A fitted model's guesses for known or invented materials:

When fluorine substituting for tellurium in dipotassium telluride (K2Te) (Fm-3m) is calculated with ML-HSE06 (remark: further charges may be stable), the (+/0) charge transition level above the VBM is 2.2 eV.

We ran ML-r2SCAN with HSE06 band edges on iron substituting for yttrium in SrYF5 (C2/c) (remark: further charges may be stable) and found that its (+/0) charge transition level above the VBM is 2.2 eV.

We ran ML-r2SCAN+rVV10 with HSE06 band edges on zirconium substituting for actinium in actinium(III) chloride (AcCl3) (P63/m) (remark: further charges may be stable) and found that its (+/0) charge transition level above the VBM is 3.4 eV.

We ran ML-r2SCAN with HSE06 band edges on zirconium substituting for scandium in CaFe2O4-type strontium scandate (remark: further charges may be stable) and found that its (+/0) charge transition level above the VBM is 4.9 eV.

We ran ML-r2SCAN+rVV10 with HSE06 band edges on selenium substituting for arsenic in BaSr2As2 (P-3m1) (remark: further charges may be stable) and found that its (+/0) charge transition level above the VBM is 2.0 eV.

We ran ML-DD-RSH-CAM on W on Ta's site in Zn2TaN3 (Cmc21) (remark: further charges may be stable) and found that its (+/0) charge transition level above the VBM is 3.0 eV.

When lanthanum substituting for calcium in Ca2Bi2Se5 (P-3m1) is calculated with ML-r2SCAN+rVV10 with HSE06 band edges (remark: further charges may be stable), the (+/0) charge transition level above the VBM is 1.4 eV.

We ran ML-HSE06 on scandium substituting for hafnium in Hf2(CN2)N2 (P-3m1) (remark: further charges may be stable) and found that its (+/0) charge transition level above the VBM is 0.2 eV.

We ran ML-HSE06 on hafnium substituting for aluminum in AgZn2AlS4 (I-42m) (remark: further charges may be stable) and found that its (+/0) charge transition level above the VBM is 2.7 eV.

When F on S's site in Cu2HgIn2S5 (Cm) is calculated with ML-r2SCAN with HSE06 band edges (remark: further charges may be stable), the (+/0) charge transition level above the VBM is 0.7 eV.

We ran ML-HSE06 on a hydrogen-on-nitrogen antisite in NaC3O3N3H3Cl (P63/mmc) (remark: further charges may be stable) and found that its (+/0) charge transition level above the VBM is 1.8 eV.

When Zn on Cd's site in Cu2CdSiTe2S2 (Fmm2) is calculated with ML-HSE06 (remark: further charges may be stable), the (+/0) charge transition level above the VBM is 0.0 eV.

When niobium substituting for tungsten in tricalcium tungstate (Ca3WO6) (R-3) is calculated with ML-DD-RSH-CAM (remark: further charges may be stable), the (+/0) charge transition level above the VBM is 2.0 eV.

When barium substituting for rubidium in RbCu2VS4 (Ama2) is calculated with ML-r2SCAN with HSE06 band edges (remark: further charges may be stable), the (+/0) charge transition level above the VBM is 1.5 eV.

We ran ML-HSE06 on interstitial P in NaCaP (Cc) (remark: further charges may be stable) and found that its (+/0) charge transition level above the VBM is 0.7 eV.

We ran ML-DD-RSH-CAM on a calcium self-interstitial in CaSbF5 (P21/c) (remark: further charges may be stable) and found that its (+/0) charge transition level above the VBM is 5.5 eV.